Cs2S (P63/mmc) by ML-r2SCAN and r2SCAN+rVV10 → electronic permittivity 3.97
H in the Pt matrix (T = 700 K) by ML-r2SCAN → free energy of segregation to grain boundaries -0.13 eV
Ag8Pt2Au (Immm) by ML-r2SCAN → plasma frequency 6.18 eV
Be2BaN2 (I4/mcm), neutral V_{Ba}, μ_Ba at the Ba-rich limit by ML-r2SCAN → formation energy 5.06 eV
Co7Mn3Dy2 (R3m) by ML-r2SCAN → shear modulus 43.1 GPa
ErV2Mg4 (I4/mmm) by ML-r2SCAN → plasma frequency 2.42 eV
La12Th7Mg2 (P6322) by ML-r2SCAN → formation energy 0.01 eV/atom
VAu2/CdZnTe2(001) by ML-r2SCAN → interface energy 0.70 J/m²
Nb3Sb2La5 (211) (P42/mnm) by ML-r2SCAN → work function 2.89 eV
MoCa3O5 (Pnma) by ML-r2SCAN → formation energy -2.82 eV/atom
Mg4Au2Pd (Cmmm) by ML-r2SCAN → bulk modulus 80 GPa
Ga2Zn13O16 (001) (I4/mmm), from the bulk band edges by ML-r2SCAN → ionization potential 5.17 eV
MoAl2O5 (010) (P-1) by ML-r2SCAN → ionization potential 5.27 eV
Ni3U3Sb4 (I-43d) by ML-r2SCAN → mean lattice thermal conductivity with one isotope of each element at 300 K by the Boltzmann equation in r2SCAN 3.23 W/(m K)
interface of Zn0.375Cd0.625Se with In0.3125Al0.6875As, strained to Hg0.6875Mg0.3125Se (001) by ML-HSE06 + SOC (remark: this method failed a lab check) → electron barrier from the first layer into the second 0.59 eV
Ba4Ge2PdPt (P-43n) by ML-r2SCAN → bulk modulus 39.0 GPa